Estimates for ideal, clean interfaces

- cubic ScAl3(100)/tetragonal TiGa3(001) stack: ML-estimated r2SCAN+rVV10 work of separation per unit area 2.94 J/m2
- orthorhombic Sc2S3(001)/hexagonal NaO(10-10) stack: ML-estimated r2SCAN+rVV10 work of separation per unit area 1.54 J/m2
- monoclinic CuAl(11-2)/monoclinic Nb2Se3(10-1) stack: ML-estimated r2SCAN+rVV10 work of separation per unit area 1.01 J/m2
- Fd-3m ZrW2(100) on Cmcm CaAg(001): ML-estimated r2SCAN+rVV10 work of separation per unit area 2.51 J/m2
- bcc W(110)/delafossite PtCoO2(01-12) stack: ML-estimated r2SCAN+rVV10 work of separation per unit area 3.96 J/m2
- lithium niobate-structured LiNbO3(11−20) with a CoAl(110) overlayer: ML-estimated r2SCAN+rVV10 (remark: this method failed a lab check: a work of adhesion's change between two substrates) interface separation energy 1.38 J/m2
- orthorhombic HfSi2(010)/SiO2(001) [P41212] stack: ML-estimated r2SCAN+rVV10 (remark: this method failed a lab check: work of separation) work of separation per unit area 2.98 J/m2
- rock salt-structured TiC(110) with a La(111) overlayer: ML-estimated r2SCAN+rVV10 (remark: this method has passed no lab check, and failed one on pairs that react) interface separation energy 3.66 J/m2
- rhombohedral PdCoO2(0001)/CsCl-type NdZn(100) stack: ML-estimated r2SCAN+rVV10 work of separation per unit area 4.99 J/m2
- andalusite-structured Al2SiO5(001) with an Os(0001) overlayer: ML-estimated r2SCAN+rVV10 (remark: this method failed a lab check: a work of adhesion's change between two substrates) interface separation energy 1.23 J/m2
- Fm-3m TiC(100) on P-3m1 Ta2C(10-10): ML-estimated r2SCAN+rVV10 work of separation per unit area 4.79 J/m2
- cubic LaSe(100)/cubic ZrO2(110) stack: ML-estimated r2SCAN+rVV10 (remark: this method failed a lab check: work of separation) work of separation per unit area 1.24 J/m2
- fcc Cu(110)/orthorhombic FeAl6(001) stack: ML-estimated r2SCAN+rVV10 work of separation per unit area 3.22 J/m2
- rock salt-structured NaF(110) with a Pt(001) overlayer: ML-estimated r2SCAN+rVV10 (remark: this method failed a lab check: a work of adhesion's change between two substrates) interface separation energy 0.66 J/m2
- Fm-3m K2S(110) on R-3c AlF3(01-12): ML-estimated r2SCAN+rVV10 work of separation per unit area 0.43 J/m2
- tetragonal CuMnAs(001)/orthorhombic Ir3Si4(100) stack: ML-estimated r2SCAN+rVV10 work of separation per unit area 3.39 J/m2